# Estimates from a network trained on simulations for materials that may not exist (not calculations)

Task: estimate the ML-r2SCAN result for YMgF₅ in P2₁/c, monoclinic.
Answer: distance to the next valence band 0.000 eV

Q: What does ML-r2SCAN give for RbLaTe₂O₈ in C2/m, monoclinic?
A: The distance to the next valence band is 0.059 eV.

Q: What does ML-r2SCAN+rVV10 give for NaCsPb₂Cl₆ in R3, rhombohedral?
A: The distance to the next valence band is 1.115 eV.

Task: estimate the ML-r2SCAN+rVV10 result for SrAl₄O₇ in R3m, rhombohedral.
Answer: distance to the next valence band 0.141 eV

Q: What does ML-r2SCAN+rVV10 give for K2NaInP2 in Ibam?
A: The distance to the next valence band is 0.048 eV.

Q: What does ML-r2SCAN give for RbCsUO4 in Fddd?
A: The distance to the next valence band is 0.173 eV.

Task: estimate the ML-r2SCAN+rVV10 result for CdMnBr₃ in P4₂/n, tetragonal.
Answer: distance to the next valence band 0.004 eV

Q: What does ML-r2SCAN give for Rb₂ZrMo₃O₁₂ in R3̄m, rhombohedral?
A: The distance to the next valence band is 0.002 eV.

Q: What does ML-r2SCAN give for NaP3 in C2/m?
A: The distance to the next valence band is 0.477 eV.

Q: What does ML-r2SCAN give for K₉Na₄Ta₃Se₂O₁₈ in P4̄3m, cubic?
A: The distance to the next valence band is 0.001 eV.

Q: What does ML-r2SCAN give for Cd₃Te₂S in P31m, trigonal?
A: The distance to the next valence band is 0.002 eV.

Task: estimate the ML-r2SCAN result for Ca2Ag2SiO5 in P21/m.
Answer: distance to the next valence band 0.074 eV